Surrogate-model predictions

formula  functional  remark  work of separation [J/m²]
orthorhombic Pd₇Se₄(100)/orthorhombic ZnSiN₂(010) interface  estimated r2SCAN+rVV10  this method failed a lab check: work of separation  1.67